Compound & Symmetry & Functional & ε$_2$ at 1.5 eV excluding the intraband (Drude) term \\
\hline
Au$_3$Ca$_2$Ge$_4$Mg & R$\bar{3}$m & ML-DFT (r2SCAN) & 16.0 \\
Ag$_3$S$_8$Sb$_4$ & C2/m & ML-DFT (r2SCAN) & 5.50 \\
CaOs$_2$ & Fd$\bar{3}$m & ML-DFT (r2SCAN) & 46.0 \\
Ir$_3$O$_{19}$Pt$_2$Rh$_4$Zn$_2$ & Cmmm & ML-DFT (r2SCAN) & 4.74 \\
MgNbPt$_4$Sc$_2$ & R$\bar{3}$m & ML-DFT (r2SCAN) & 13.2 \\
FeNi6In & P213 & ML-DFT (r2SCAN) & 37.9 \\
Au$_8$Ge$_9$Ni$_5$Sn$_2$Sr$_4$ & Amm2 & ML-DFT (r2SCAN) & 20.4 \\
Co12GaAs3 & P3m1 & ML-DFT (r2SCAN) & 31.0 \\
Au$_9$In$_6$Ti$_2$ZnZr & P4/mmm & ML-DFT (r2SCAN) & 34.0 \\
Cs4ZnIn & Pmmm & ML-DFT (r2SCAN) & 8.9 \\
Ag$_2$Ba$_2$Pd & C2/m & ML-DFT (r2SCAN) & 14.5 \\
Au$_3$CTi$_2$ & P$\bar{3}$m1 & ML-DFT (r2SCAN) & 23.3 \\
BBa$_2$Sc$_2$Sn$_2$ & C2/m & ML-DFT (r2SCAN) & 13.8 \\
Ba$_3$GaInSi$_2$ & Imm2 & ML-DFT (r2SCAN) & 12.2 \\
Bi$_7$Hf$_2$La$_4$Mn$_2$Se$_{13}$ & P2/m & ML-r²SCAN+rVV10 & 7.4 \\
Co$_2$Ni & C2/m & ML-DFT (r2SCAN) & 28.8 \\
Al$_2$AuCo$_2$PtZn$_4$ & R3 & ML-DFT (r2SCAN) & 27.1 \\
Ca2Ti & I4/mmm & ML-DFT (r2SCAN) & 20.0 \\
AlCr$_2$V$_3$ & P4/mmm & ML-DFT (r2SCAN) & 24.5 \\
GaLa$_2$Ni$_2$Pd$_2$Zn$_3$ & P4/mmm & ML-DFT (r2SCAN) & 20.9 \\
C$_2$PPd$_6$W$_2$ & P6$_3$/mmc & ML-DFT (r2SCAN) & 26.9 \\
Li5RuGa & P4/mmm & ML-DFT (r2SCAN) & 21.6 \\
AsCo & Cmc2$_1$ & ML-DFT (r2SCAN) & 26.1 \\
Ag$_2$CeCoGe$_6$Ti$_3$ & P$\bar{6}$m2 & ML-DFT (r2SCAN) & 26.3 \\